* TiV5Ge2 (P-4m2): ML-DFT-PBEsol bulk modulus B_0 191 GPa